Estimates for ideal, clean interfaces

cubic Ir3Ge7(100)/cubic YNiBi(100) / surrogate r2SCAN+rVV10 (remark: this method failed a lab check: work of separation) / work of separation per unit area 2.1 J m-2
P-3m1 Sc2C(0001) on P6/mmm YB2(10-11) / surrogate r2SCAN+rVV10 / work of separation per unit area 2.44 J m-2
hexagonal MnSb(10-10)/hexagonal CaIn2P2(10-10) / surrogate r2SCAN+rVV10 (remark: this method failed a lab check: work of separation) / work of separation per unit area 0.85 J m-2
P63/mmc CrSb(10-10) on Pm-3m ZrRu(111) / surrogate r2SCAN+rVV10 / work of separation per unit area 3.14 J m-2
Fm-3m Al(110) on P213 RhSi(100) / surrogate r2SCAN+rVV10 / work of separation per unit area 2.25 J m-2
P63/mmc Zr2N2S(0001) on Fm-3m MgS(100) / surrogate r2SCAN+rVV10 / work of separation per unit area 0.51 J m-2
rhombohedral NiTiO3(0001)/cubic BaF2(111) / surrogate r2SCAN+rVV10 / work of separation per unit area 0.92 J m-2
W(110) (Im-3m)/orthorhombic LaRh(111) / surrogate r2SCAN+rVV10 / work of separation per unit area 3.43 J m-2
tetragonal NbP(001)/InSe(0001) (P-6m2) / surrogate r2SCAN+rVV10 (remark: this method failed a lab check: work of separation) / work of separation per unit area 1.9 J m-2
cubic RbI(100)/SiO2(001) (P4_32_12) / surrogate r2SCAN+rVV10 / work of separation per unit area 0.98 J m-2
P6/mmm SrAg5(0001) on Imma BaAg2(011) / surrogate r2SCAN+rVV10 / work of separation per unit area 1.34 J m-2
cubic NiAl(110)/cubic AgBr(110) / surrogate r2SCAN+rVV10 (remark: this method failed a lab check: work of separation) / work of separation per unit area 1.25 J m-2
Fm-3m Rh(111) on R-3m CuRhO2(11-20) / surrogate r2SCAN+rVV10 (remark: this method failed a lab check: work of separation) / work of separation per unit area 2.79 J m-2
F-43m TaRuSb(110) on P21/c Sr2B2O5(001) / surrogate r2SCAN+rVV10 / work of separation per unit area 1.33 J m-2
cubic Mo3Ge(110)/hexagonal Zn(0001) / surrogate r2SCAN+rVV10 / work of separation per unit area 3.93 J m-2
P4/mbm V3B2(110) on P21/c As2S3(010) / surrogate r2SCAN+rVV10 (remark: this method failed a lab check: work of separation) / work of separation per unit area 3.86 J m-2
sinoite-structured Si2N2O(110)–Bi(0001) interface / surrogate r2SCAN+rVV10 (remark: this method failed its lab check) / interface separation energy 0.51 J m-2
tetragonal Hf5Te4(100)/cubic Cr(111) / surrogate r2SCAN+rVV10 / work of separation per unit area 1.8 J m-2
cubic YRh2(100)/hexagonal Tc(10-10) / surrogate r2SCAN+rVV10 / work of separation per unit area 3.85 J m-2
tetragonal Sn(100)/hexagonal LaGa2(10-11) / surrogate r2SCAN+rVV10 / work of separation per unit area 1.57 J m-2
orthorhombic Nb3B4(001)/orthorhombic HfSi(001) / surrogate r2SCAN+rVV10 / work of separation per unit area 3.74 J m-2
monoclinic BiO2(100)/tetragonal HfO2(100) / surrogate r2SCAN+rVV10 / work of separation per unit area 1.16 J m-2
B-terminated aluminium diboride-structured MgB2(0001)–Sb(0001) interface / surrogate r2SCAN+rVV10 (remark: this method has passed no lab check, and failed one on pairs that react) / interface separation energy 1.42 J m-2
Fm-3m GdSb(100) on I4/mcm RbN3(112) / surrogate r2SCAN+rVV10 (remark: this method failed a lab check: work of separation) / work of separation per unit area 0.79 J m-2